Estimated by a model fitted to DFT

hexagonal Ti(10-10)/tetragonal V$_3$B$_2$(110) by surrogate r2SCAN+rVV10 -> work of separation 6.03 J/m²
fcc Al(111)/hexagonal Sc$_5$Si$_3$(10-10) by surrogate r2SCAN+rVV10 -> work of separation 2.48 J/m²
Cmcm HfTe5(010) on P6/mmm YbSi2(11-20) by surrogate r2SCAN+rVV10 -> work of separation 0.55 J/m²
Ce(111) on a MgTiO$_3$(0001) (ilmenite type) substrate by surrogate r2SCAN+rVV10 (remark: this method failed a lab check: a work of adhesion's change between two substrates) -> work of separation 1.7 J/m²
rhombohedral NdAlO$_3$(10-14)/zinc-blende ZnTe(110) by surrogate r2SCAN+rVV10 -> work of separation 0.65 J/m²
tetragonal Ti$_2$N(110)/rhombohedral NiS(10-11) by surrogate r2SCAN+rVV10 -> work of separation 4.56 J/m²
Pm-3m PdCu3(110) on I4/mmm K2MgH4(001) by surrogate r2SCAN+rVV10 (remark: this method failed a lab check: work of separation) -> work of separation 0.91 J/m²
P6/mmm LaZn5(0001) on Fm-3m Na2Se(111) by surrogate r2SCAN+rVV10 (remark: this method failed a lab check: work of separation) -> work of separation 0.68 J/m²
tetragonal TiAl(110)/hexagonal ScB$_2$(10-11) by surrogate r2SCAN+rVV10 -> work of separation 3.16 J/m²
hexagonal Ta$_2$AlC(0001)/cubic TmMg(100) by surrogate r2SCAN+rVV10 -> work of separation 3.39 J/m²
bcc Ta(111)/trigonal SiO$_2$(01-11) by surrogate r2SCAN+rVV10 (remark: this method failed a lab check: work of separation) -> work of separation 2.55 J/m²
hexagonal TaB$_2$(0001)/L-Mg$_2$NF(101) by surrogate r2SCAN+rVV10 (remark: this method failed a lab check: work of separation) -> work of separation 1.24 J/m²
Ca(111) on a B-terminated Ta$_2$B(001) (CuAl2 type) substrate by surrogate r2SCAN+rVV10 (remark: this method has passed no lab check, and failed one on pairs that react) -> work of separation 2.46 J/m²
orthorhombic Pd$_3$S(111)/WC-type ZrTe(10-11) by surrogate r2SCAN+rVV10 -> work of separation 3.02 J/m²
rhombohedral CdCN$_2$(01-12)/orthorhombic Sr$_2$SnS$_4$(100) by surrogate r2SCAN+rVV10 -> work of separation 0.58 J/m²
cubic LaPd$_3$(111)/hexagonal AlB$_2$(10-12) by surrogate r2SCAN+rVV10 -> work of separation 2.85 J/m²